Rough figures, taken from calculations and perturbed at random

At the approximate HSE06 level, the B–B complex (B_Si–B_C) in 3C-silicon carbide (space group #216) shows an association energy for neutral pair from neutral constituents (positive if bound) of 2.29 eV. At the approximate HSE06 level, Se on As's site next to a vacancy of Ga in zinc-blende GaAs (space group F-43m) (remark: v_Ga can rearrange into a lower defect) shows an association energy for Se_As^{+} + Vac_Ga^{2-} ⇌ (Se_As-Vac_Ga)^{-} (positive if bound) of 1.12 eV.